Estimates, from a fitted model

ML-estimated band gap [eV]:
GaN₀.₉₇As₀.₀₃: 2.94
Li₂Zn₀.₈Cd₀.₂SnS₄: 2.88
Mg₂Pb₀.₉₇In₀.₀₃: 0.15
KTi2BiTe6: 0.22
SrAl₀.₀₅Ga₀.₉₅F₅: 8.61
BaS₈SiV₂: 1.65
Ti2P6O19 [Pnma]: 3.80
RbBa₂Cl₅: 7.56